Estimated by a model fitted to DFT

ML-estimated HSE06 run on theta-Al2O3, nearest-neighbour pair of Ge substituting for Al and La substituting for Al (remark: shallow levels aren't counted) finished: location of ε(+1/-1) above the valence band edge = 5.13 eV
ML-HSE06 run on polar orthorhombic HfO2, Sc on the Hf site next to W substituting for Hf (remark: shallow levels aren't counted) finished: (+2/+1) level measured from the valence band maximum = 0.42 eV